Estimates, from a fitted model

For each compound: ML-estimated C12 [gigapascals]; ML-estimated highest zone-centre phonon frequency [cm-1]
RbYPt2 = 50, 207
Fe0.82V0.18 = 98, 316
Dy$_6$Ti$_4$CdS$_{18}$ = 57, 384
NaRbTiO4 = 37.1, 911